Estimated by a model fitted to DFT

HfO2 in Pca21, No. 29, Ti–Co complex (Ti_Hf–Co_i) | ML-estimated hybrid DFT (HSE06) | association energy ((Ti_Hf–Co_i)′ from Ti_Hf′ + Co_i×, energy cost of separating the pair) 0.54 eV
zinc-blende GaP in F-43m, No. 216, Re–H complex (Re_Ga–H_i) | surrogate hybrid DFT (HSE06) (remark: shallow levels aren't counted) | transition level ε(+/0) measured from the VBM 1.17 eV
beta-Si3N4, B–C complex (B_Si–C_N) | ML-estimated hybrid DFT (HSE06) | association energy ((B_Si–C_N)′ from B_Si′ + C_N×, energy cost of separating the pair) 0.25 eV
cubic BAs, Si–Mn complex (Si_As–Mn_i) | surrogate hybrid DFT (HSE06) | association energy (neutral defects, energy cost of separating the pair) 2.07 eV